Surrogate-model predictions

Task: estimate the ML-HSE06 result for Be on Zr's site next to Sr on Hf's site in HfZrO4 (Pc) (an ordered alloy).
Answer: binding energy (positive if they attract) (Be_Zr(0) + Sr_Hf(0) → Be_Zr–Sr_Hf(0)) 2.11 eV

Q: What does ML-predicted HSE06 give for a substitutional tellurium impurity at the oxygen site paired with a substitutional aluminum impurity at the indium site in bixbyite In2O3?
A: The binding energy (positive if they attract) (between neutral defects) is 0.62 eV.

Task: estimate the ML-estimated HSE06 result for Cl on O's site next to N on O's site in hexagonal La2O3 (P-3m1).
Answer: binding energy (positive if they attract) (Cl_O(+1) + N_O(0) → Cl_O–N_O(+1)) 0.1 eV

Task: estimate the ML-estimated HSE06 result for Ag on Ga's site next to Ge on Ga's site in wurtzite GaN (P63mc).
Answer: binding energy (positive if they attract) (between neutral defects) 2.91 eV

Q: What does estimated HSE06 give for chromium in an interstitial position paired with a substitutional hafnium impurity at the boron site in cubic BAs?
A: The binding energy (positive if they attract) (Hf_B(+1) + Cr_i(+1) → Hf_B–Cr_i(+2)) is -0.16 eV.

Q: What does surrogate HSE06 give for a substitutional titanium impurity at the aluminum site paired with a substitutional tantalum impurity at the aluminum site in α-Al2O3?
A: The binding energy (positive if they attract) (Fermi level at mid-gap) is 0.18 eV.

Q: What does surrogate HSE06 give for a substitutional zinc impurity at the boron site paired with a substitutional titanium impurity at the boron site in hexagonal BN?
A: The binding energy (positive if they attract) (Ti_B(+1) + Zn_B(-1) → Ti_B–Zn_B(0)) is 1.39 eV.

Task: estimate the surrogate HSE06 result for a single vacancy paired with silver on a lattice site in diamond cubic Si.
Answer: binding energy (positive if they attract) (Fermi level at mid-gap) 3.18 eV

Task: estimate the estimated HSE06 result for the tungsten self-interstitial paired with tungsten on the sulfur site in 2H-WS2.
Answer: binding energy (positive if they attract) (Fermi level at the conduction band's bottom) 1.14 eV

Task: estimate the ML-predicted HSE06 result for lithium in an interstitial position paired with a substitutional indium impurity at the gallium site in beta-Ga2O3.
Answer: binding energy (positive if they attract) (In_Ga(0) + Li_i(+1) → In_Ga–Li_i(+1)) 0.03 eV

Task: estimate the ML-predicted HSE06 result for a substitutional phosphorus impurity at the carbon site paired with a substitutional beryllium impurity at the carbon site in 4H-SiC.
Answer: binding energy (positive if they attract) (Be_C(0) + P_C(+1) → Be_C–P_C(+1)) 0.51 eV

Task: estimate the surrogate HSE06 result for sodium in an interstitial position paired with phosphorus on a lattice site in diamond (C).
Answer: binding energy (positive if they attract) (P_C(0) + Na_i(+1) → P_C–Na_i(+1)) 0.2 eV

Task: estimate the estimated HSE06 result for a substitutional carbon impurity at the oxygen site paired with a substitutional boron impurity at the tin site in rutile SnO2 (P42/mnm, no. 136).
Answer: binding energy (positive if they attract) (B_Sn(-1) + C_O(+2) → B_Sn–C_O(+1)) 2.76 eV

Task: estimate the estimated HSE06 result for the oxygen self-interstitial paired with nickel in an interstitial position in monoclinic ZrO2 (P21/c, no. 14).
Answer: binding energy (positive if they attract) (Ni_i(+2) + O_i(+1) → Ni_i–O_i(+3)) 0.14 eV

Q: What does ML-HSE06 give for copper in an interstitial position paired with a substitutional beryllium impurity at the gallium site in zinc-blende GaP?
A: The binding energy (positive if they attract) (Fermi level at mid-gap) is 0.72 eV.

Q: What does ML-predicted HSE06 give for a substitutional tantalum impurity at the zinc site paired with a substitutional silicon impurity at the zinc site in monoclinic InGaZnO4 (P2/m, no. 10) (chemically ordered alloy)?
A: The binding energy (positive if they attract) (between neutral defects) is -0.44 eV.

Q: What does estimated HSE06 give for nickel in an interstitial position paired with a substitutional selenium impurity at the arsenic site in zinc-blende GaAs?
A: The binding energy (positive if they attract) (Fermi level at the valence band's top) is -0.26 eV.

Task: estimate the surrogate HSE06 result for a substitutional indium impurity at the hafnium site paired with a substitutional carbon impurity at the oxygen site in orthorhombic HfO2 (Pca21, no. 29).
Answer: binding energy (positive if they attract) (C_O(0) + In_Hf(-1) → C_O–In_Hf(-1)) 0.42 eV

Q: What does surrogate HSE06 give for the sulfur self-interstitial paired with hydrogen in an interstitial position in 2H-MoS2 (P63/mmc, no. 194)?
A: The binding energy (positive if they attract) (between neutral defects) is 1.03 eV.

Q: What does surrogate HSE06 give for Na on Zn's site next to Na on Zn's site in wurtzite ZnO (P63mc)?
A: The binding energy (positive if they attract) (Na_Zn(-1) + Na_Zn(-1) + h⁺ → Na_Zn–Na_Zn(-1)) is -0.07 eV.

Q: What does ML-HSE06 give for nitrogen in an interstitial position paired with a substitutional copper impurity at the germanium site in rutile GeO2 (P42/mnm, no. 136)?
A: The binding energy (positive if they attract) (Cu_Ge(-3) + N_i(0) → Cu_Ge–N_i(-3)) is 0.47 eV.

Task: estimate the estimated HSE06 result for nickel in an interstitial position paired with a substitutional silicon impurity at the aluminum site in B3 AlAs.
Answer: binding energy (positive if they attract) (between neutral defects) 0.13 eV

Q: What does surrogate HSE06 give for Sb on Si's site next to interstitial H in zinc-blende SiGe (F-43m) (an ordered alloy)?
A: The binding energy (positive if they attract) (Fermi level at mid-gap) is 0.55 eV.

Task: estimate the surrogate HSE06 result for the silicon self-interstitial paired with a substitutional tin impurity at the silicon site in β-Si3N4.
Answer: binding energy (positive if they attract) (Sn_Si(0) + Si_i(+2) → Sn_Si–Si_i(+2)) 0.27 eV